Machine-learning estimates, not calculations

monoclinic IGZO (InGaZnO4) (#10), Cd replacing In complexed with a missing Zn atom (Cd_In–v_Zn), chemically ordered alloy; ML-predicted HSE06 (remark: shallow levels aren't counted); trap level Et − Ev (-2/-3) 1.61 eV
hexagonal lanthanum oxide (#164), C replacing O complexed with Ni replacing La (C_O–Ni_La); estimated HSE06 (remark: shallow levels aren't counted); trap level Et − Ev (+1/-1) 3.43 eV
θ-Al2O3 (C2/m), interstitial Fe next to interstitial H; ML-estimated HSE06 (remark: shallow levels aren't counted); trap level Et − Ev (+3/+2) 1.48 eV
diamond cubic silicon, Fe interstitial defect complexed with a vanadium interstitial defect; ML-estimated HSE06 (remark: shallow levels aren't counted); trap level Et − Ev (+2/+1) 0.31 eV
β-silicon carbide, B replacing Si complexed with La replacing C (B_Si–La_C); surrogate HSE06 (remark: shallow levels aren't counted); trap level Et − Ev (0/-1) 1.91 eV
2H-WSe2 (P63/mmc), F on Se's site next to Re on W's site; ML-estimated HSE06 (remark: shallow levels aren't counted); trap level Et − Ev (0/-1) 1.42 eV
baddeleyite-type hafnium oxide, Si replacing Hf complexed with a native Hf interstitial (Si_Hf–Hf_i); surrogate HSE06 (remark: shallow levels aren't counted); trap level Et − Ev (+2/+1) 4.33 eV
germanium-I, substitutional In complexed with substitutional Sr (In_Ge–Sr_Ge); ML-HSE06 (remark: shallow levels aren't counted); trap level Et − Ev (0/-1) 0.29 eV
zircon-type ZrSiO4, P replacing Zr complexed with Ti replacing Si (P_Zr–Ti_Si); surrogate HSE06 (remark: shallow levels aren't counted); trap level Et − Ev (+1/-1) 4.5 eV
rutile tin dioxide (#136), Li replacing Sn complexed with Mg replacing Sn (Li_Sn–Mg_Sn); estimated HSE06 (remark: shallow levels aren't counted); trap level Et − Ev (+1/0) 0.56 eV